Estimates, from a fitted model

Each compound, then its ML-estimated characteristic Debye temperature [K]
Pr3VPd6NiO13 is 346
InAg is 175
NbAlZr is 340
CaCd4Cu2 is 254
GaBr$_2$ is 130
Gd4PdCu is 176
Ca$_8$Mn$_3$N$_9$ (P2$_1$/c, #14) is 446
HB(CN)$_4$ is 239
YbNb6Sn6 is 334
SiB$_{0.6}$Cd$_{1.4}$ is 296
Zr2Ni0.3Fe0.7 is 246
TmSi2Ir is 304
Co$_4$CrC$_5$ is 627
Te2TlBr (Pmma) is 127
Zn$_{0.75}$Be$_{0.25}$Au (P2$_1$3, #198) is 207
LaMgNi is 230
HfZrNbVRh is 247
TiZn$_{10}$Sn$_3$O$_6$ is 274
Zn0.95Cu0.05 is 333
Zn$_{0.88}$Nb$_3$O$_{0.7}$N$_{3.3}$ is 476
Te$_2$Au$_{0.5}$N$_{0.5}$ is 164
SiMo$_4$P$_2$ is 467
SrPd3 is 248
NaBr$_{0.98}$Cl$_{0.02}$ is 220